1. Ca11Al14O32 (C2): ML-r²SCAN+U effective mass of electrons 0.50 m_0
2. Al0.25Ga0.75As0.75P0.25–In0.125Al0.875As heterointerface, coherently strained to (001)-oriented GaAs: ML-HSE06+SOC (remark: this method failed a lab check) VBM of Al0.25Ga0.75As0.75P0.25 relative to In0.125Al0.875As 0.22 eV
3. VRu2Ta3O12 (Cmm2): ML-r²SCAN bulk modulus B 247 GPa
4. LiNbV2P2 (P4/nmm): ML-r²SCAN bulk modulus B 123 GPa